Estimates, from a fitted model

-- ML-estimated effective mass of electrons of beryllium arsenide is 0.45 m_e